ML-r2SCAN+rVV10 gives molybdenum(111)/monolayer molybdenum ditelluride a unrelaxed work of separation of 1.7 J/m².
ML-r2SCAN+rVV10 gives monolayer MoTe2 on In(101) a unrelaxed work of separation of 0.4 J/m².